Estimates, from a fitted model

Columns: ML-estimated band gap [electron volts]; ML-estimated formation enthalpy [eV/atom]
ZnIn1.97Al0.03Se4: 1.89 -0.72
Zn0.96Cd0.04S: 3.54 -1.0
Ag0.94Cu0.06Ba2InTe4: 1.24 -1.2
TlGeI3: 1.83 -0.45
TlAlCl3.92O0.08 (Pnma): 5.33 -1.7
Gd(AgS)3: 1.76 -0.9
Mn0.8Zn0.2GeN2: 2.69 -0.40
HfK4Te2Se2: 2.43 -1.3
CdCsO3Y (Cmcm): 3.75 -2.4
Sc1.6Mo0.4O3: 2.75 -3.5
Cs0.045Cu0.405Ag0.5InTe2: 0.93 -0.33
KSr1.95Zn0.05Fe2N3: 0.77 -0.61
Lu0.15Er0.85PO4: 8.37 -3.4
Cs4TiZr2Ge6S14: 1.63 -1.1
Sr2SbGaO6 (P2_1/c): 4.03 -2.6
Sm14.95Gd0.05Ni8O25: 1.62 -2.9
Sb1.97Ga0.03Te3 (R-3m): 0.30 -0.13
MoS1.9Se0.1: 1.83 -1.0
Mg2ZnP0.12Sb1.88: 0.55 -0.38
AgCdBS3: 2.63 -0.50
Zn0.49Hg0.51Se: 0.78 -0.52
NiO0.84F0.16 (R-3m): 3.74 -1.3
CuGa0.83In0.17Te2: 1.24 -0.35
H4BaTeO6: 4.10 -1.6